Surrogate-model predictions

polar orthorhombic HfO2, nearest-neighbor pair of Sc in place of one Hf atom and substitutional Cu on the Hf sublattice by ML-estimated HSE06 (remark: shallow levels aren't counted) → transition level above valence band (+2/+1) 0.47 eV
wurtzite GaN, Ta on Ga's site next to Zn on Ga's site by ML-predicted HSE06 → binding energy with pair and constituents neutral 3.29 eV
BN (space group P63/mmc), +2 state of mobile interstitial Ru, hexagonal by surrogate r2SCAN → diffusion barrier 0.65 eV
ZnTe (space group F-43m), As occupying one Te site and an interstitial Ni atom on neighbouring sites by ML-HSE06 → neutral complex dissociation energy 1.1 eV
monoclinic ZrO2, As_Zr-H_i pair by ML-estimated HSE06 (remark: shallow levels aren't counted) → 0/-2 level relative to the VBM 4.08 eV
α-Al2O3 (space group R-3c), Mo on Al's site next to interstitial Mn by surrogate HSE06 → binding energy of the +2 complex 0.41 eV
4H-SiC, chlorine atom occupying a carbon site next to an extra, interstitial nitrogen atom by estimated HSE06 (remark: shallow levels aren't counted) → thermodynamic charge transition level (0/-1) from the valence band 2.93 eV
2H-WSe2, complex of C at a Se site and a W vacancy by estimated HSE06 (remark: shallow levels aren't counted) → transition level above valence band (+1/0) 0.02 eV
diamond cubic Si (space group Fd-3m), nearest-neighbor pair of a Ca_Si substitution and silver in place of one silicon atom by ML-estimated HSE06 → complex binding energy with E_F at mid-gap 2 eV
SnO2 (space group P42/mnm), I migration by the vacancy mechanism, rutile, on O's site, paired with a vacancy of O, charge +1 by surrogate HSE06 → migration barrier 3.35 eV
BeO (space group P63mc), -1 state of La_Be–V_Be pair, wurtzite by surrogate HSE06 → migration energy 2.55 eV
germanium, Bi at a Ge site next to a Mn interstitial by surrogate HSE06 (remark: shallow levels aren't counted) → ε(+2/+1) referenced to the valence band edge 0.35 eV
2H-WS2, Cd on W's site next to a vacancy of S by estimated HSE06 (remark: shallow levels aren't counted) → thermodynamic -1/-2 level above the valence band 1.02 eV
SnO (space group P4/nmm), interstitial Si atoms carrying total charge +2, tetragonal by estimated r2SCAN → migration barrier 1.11 eV
orthorhombic Si2N2O, Hf on Si's site next to Mg on Si's site by ML-HSE06 (remark: shallow levels aren't counted) → transition level below conduction band (0/-1) 4.98 eV
GaSb-I, C atom occupying a Ga site paired with S on the Sb site by surrogate HSE06 → charge-conserving binding energy for C_Ga(+1) + S_Sb(+1) → C_Ga–S_Sb(+2) -0.14 eV
zinc-blende AlAs (space group F-43m), single Mn atom replacing Al in the first coordination shell of Be at an interstitial site by estimated HSE06 → binding energy in the neutral charge state 0.82 eV
β-Ga2O3, W on Ga's site next to interstitial F by surrogate HSE06 → binding energy associated with W_Ga(+3) + F_i(-1) → W_Ga–F_i(+2) 1.47 eV
HfZrO4 (space group Pc), complex of substitutional Na on the Hf sublattice and a V_O vacancy, an ordered alloy by ML-estimated HSE06 (remark: shallow levels aren't counted) → +2/+1 charge-state transition energy above the VBM 0.65 eV
hexagonal La2O3, Hf substituting for La adjacent to a single Hf atom replacing La by surrogate HSE06 (remark: shallow levels aren't counted) → ε(+2/0) − E_V 4.78 eV
rhombohedral LaAlO3, single Be interstitial in the first coordination shell of one Ni atom in place of a host Al atom by estimated HSE06 → reaction energy gain for Ni_Al(-1) + Be_i(0) → Ni_Al–Be_i(-1) 0.47 eV
bixbyite In2O3 (space group Ia-3), Fe_In-Cr_i pair by surrogate HSE06 → binding energy with pair and constituents neutral 1.17 eV
rock-salt MgO, F_O substitutional defect next to Te substituting for O by ML-estimated HSE06 (remark: shallow levels aren't counted) → distance of the +5/+4 level below the conduction band 6.54 eV
Cu2O (space group Pn-3m), migration of interstitial Hf, cuprite, charge +1 by estimated r2SCAN → migration barrier 0.64 eV